These calculated values have been blurred a little, so none is exact

According to approximate r2SCAN meta-GGA, interstitial vanadium diffusion in rutile GeO2 in P4_2/mnm (3+ charge state, unpaired electrons: 2) has a migration barrier (along [0 0 1]) of 0.85 eV.

At the approximate r2SCAN level, migration of interstitial N in Al2O3 in C2/m (θ-phase, charge -3) shows a hopping barrier for long-range diffusion (along [0 1 0]) of 1.41 eV.

At the approximate r2SCAN level, Li interstitial [+1] in tetragonal SrTiO3 shows an activation energy for migration (in all three dimensions) of 0.58 eV.

According to approximate r2SCAN, migration of interstitial gallium in Si in Fd-3m (diamond-cubic, charge +1) has a kinetic barrier to long-range diffusion (in all three dimensions) of 1.83 eV.

According to approximate HSE06, Br interstitial, q = -1 in TiO2 (rutile) (remark: In r2SCAN another form that isn't compact lies up to 0.2 eV below the one that the barrier counts from; The lowest form's or the saddle's largest moves, in the smaller cell and then in HSE06, add up to over 0.8 Å, so HSE06's value is less sure) has an activation energy for migration (in all three dimensions) of 1.13 eV.

At the approximate HSE06 level, Pd_int^+2 in BN in F-43m (zinc-blende, unpaired electrons: 2) (remark: If the spin changes on the way, to 0 unpaired electrons, the barrier in r2SCAN could be as low as 2.29 eV; In HSE06 the form with 0 unpaired electrons is 0.10 eV lower, and its own barrier is 2.36 eV) shows a migration enthalpy (in all three dimensions) of 2.4 eV.

According to approximate r2SCAN, Sn_i [0] in HfO2 (monoclinic) has a diffusion barrier (along [1 0 1]) of 2.11 eV.

According to approximate r2SCAN, interstitial carbon diffusion in AlN in P63mc (wurtzite, charge -2) (remark: In r2SCAN a form with the displaced host atom further from the guest, or the host further rearranged, lies up to 0.1 eV below the lowest compact form) has a migration energy (in all three dimensions) of 1.34 eV.

At the approximate r2SCAN level, interstitial Zr diffusion in SiC in F-43m (3C, charge +2) (remark: If the spin changes on the way, to 2 unpaired electrons, the barrier in r2SCAN could be as low as 1.84 eV) shows a kinetic barrier to long-range diffusion (in all three dimensions) of 2.1 eV.

At the approximate r2SCAN level, interstitially diffusing As [-1] in SnO (tetragonal) shows a long-range migration barrier (within the (0 0 1) plane) of 0.75 eV.

According to approximate r2SCAN, the C interstitial, q = 0 in MgO in Fm-3m (rock-salt, unpaired electrons: 2) has a rate-limiting migration barrier (in all three dimensions) of 2.72 eV.